ML-HSE06+D3 gives BaW3O10 [P21/c] a predicted energy gap of 4.16 eV. ML-r2SCAN+U predicts that Na₄Cu₂MnTiO₈ [P-1, No. 2] has a formation energy of -1.93 eV atom⁻¹. ML-DFT (r2SCAN) predicts that SrMgGe [Pnma] (remark: without LO-TO splitting) has a highest-frequency Γ mode without LO–TO splitting of 248 cm⁻¹. ML-DFT (r2SCAN) predicts that MgAl6Ni2O12 [C2/c] has a high-frequency dielectric constant of 3.39. ML-r2SCAN+rVV10 gives P4132 Ta3Al2C(100) on Fm-3m Mg2Si(110) (remark: this method failed a lab check) a W_sep of 2.39 J m⁻². ML-DFT (r2SCAN) predicts that KNbO₂N₄ [C2/c, No. 15] has a mh of 4.1 m_0. ML-HSE06+SOC gives Ge/Cd0.625Mg0.375Se on Zn0.5625Cd0.4375Se(001) (remark: this method failed a lab check) an Ec(second layer) - Ec(first layer) of 0.08 eV. ML-DFT (r2SCAN) gives the cadmium–nickel anti-site defect pair in NiCd₃ [P6₃/mmc, No. 194] (charge: 0) a formation energy of a pair of neighbouring anti-site defects of 0.50 eV. ML-DFT (r2SCAN) gives LaPdGeP [P4/nmm, No. 129] a B0 of 97 GPa. an ML model of the study of adsorption in HSE06 (starting from r2SCAN's structures) predicts that the HfNbN (102) surface [P4/nmm, No. 129] has a hybrid-DFT (HSE06) adsorption energy for *Cl of -2.91 eV. ML-r2SCAN+rVV10 gives K₃SiTe₃S [R3m, No. 160] a formation energy of -0.91 eV atom⁻¹. ML-r2SCAN+rVV10 gives RbCa2ScSi2 [Ibam] a formation energy of -0.45 eV atom⁻¹. ML-r2SCAN+rVV10 predicts that RbTmZrSe₄ [P-1, No. 2] has a shear modulus μ of 17.8 GPa. ML-r2SCAN+rVV10 with HSE06 band edges gives I4mm Pb2ZrTiO6(110) [perovskite (100)] on Pmn21 Te2SO7(010) an Ev(film) - Ev(substrate) of 3.64 eV. ML-DFT (r2SCAN) predicts that (TiO₂)₀.₆₆(ZrO₂)₀.₃₄ glass (remark: a learned potential made the glass) has a DC dielectric constant of 28.5. an ML model of a dielectric-dependent hybrid+SOC gives SrTi₀.₇₅Zr₀.₂₅O₃/CaSnO₃ on a (001) Y₀.₅Bi₀.₅Ga₀.₇₅Lu₀.₂₅O₃ substrate (remark: this method failed a lab check) an Ev(first layer) - Ev(second layer) of 0.79 eV. ML-r2SCAN+U gives CuV₂O₆ [C2/m, No. 12] a conduction-band effective mass of 5.4 m_0. ML-DFT (r2SCAN) gives Mo3Lu on amorphous Al2O3 (remark: a learned potential made the glass; this method failed a lab check) a WF_eff of 3.57 eV. ML-r2SCAN+rVV10 with HSE06 band edges gives the Ca₂N/ML GaTe contact (remark: this method failed a lab check) a Schottky barrier Φn of 0.48 eV. ML-hybrid DFT (HSE06) predicts that Cr₃Ge₂N₃ [Amm2, No. 38] has a predicted energy gap of 0.00 eV. ML-r2SCAN+rVV10 predicts that hexagonal Ti (10-11) with a tetragonal InGaSb₂ (112) [zincblende (110)] overlayer (remark: this method failed a lab check) has a W_sep of 2.61 J m⁻². ML-DFT (r2SCAN) predicts that ScLa4Cu [P4/mmm] has a shear modulus μ of 19.0 GPa. ML-DFT (r2SCAN) gives Fe₆₃Sn₇B₃₀ glass (remark: a learned potential made the glass; the modulus is about 15% above a fully relaxed glass's) a modulus of elasticity in tension of 171 GPa. an ML model of the study of adsorption in HSE06 (starting from r2SCAN's structures) predicts that the (51-1) surface of Ni8Ga2Sb [C2/m] has a hybrid-DFT (HSE06) adsorption energy for *S of -1.87 eV.